1. SrAl2ZrO6 in R3: ML-r²SCAN me* (DOS) 6.7 m₀
2. Rb3Na2PuBr9 in P-3m1, #164: ML-r2SCAN+rVV10 me* (DOS) 8.8 m₀